ML estimates for real and hypothetical materials (not simulated directly):

crystal	method	mass density [g/cm3]
amorphous Si42La40Mn18 oxide	an ML model of a learned potential	4.29
melt-quenched amorphous Si0.73Mg0.15La0.12O1.49N0.2	an ML model of a learned potential	3.02
melt-quenched amorphous Si0.8Y0.2O1.34N0.38	an ML model of a learned potential	3.05
melt-quenched amorphous Ge44S40Si16	an ML model of a learned potential	3.13
melt-quenched amorphous SiO2-MgO-Al2O3 (44.8 mol% MgO and 4.2 mol% Al2O3, balance SiO2)	an ML model of a learned potential	2.59
melt-quenched amorphous Se84Si10Ge6	an ML model of a learned potential	3.74
melt-quenched amorphous Ta0.59Al0.41O1.27N0.55	an ML model of a learned potential	6.09
melt-quenched amorphous Se43Ge21Te19Sb17	an ML model of a learned potential	4.86
melt-quenched amorphous Se44Si21Ge19Te16	an ML model of a learned potential	3.91
melt-quenched amorphous Se82As10Sb8	an ML model of a learned potential	4.38
melt-quenched amorphous Te28Ge25Sb25Se22	an ML model of a learned potential	5.41
melt-quenched amorphous TiO2-doped Ga2O3 (9.5 mol% TiO2)	an ML model of a learned potential	4.28
melt-quenched amorphous Se33S24Al22Ge21	an ML model of a learned potential	3.57
amorphous Se61Sc34Ti5 oxide	an ML model of a learned potential	3.67
melt-quenched amorphous La0.54Si0.46O1.13N0.4	an ML model of a learned potential	4.97
amorphous Si77Mg23 oxide	an ML model of a learned potential	2.32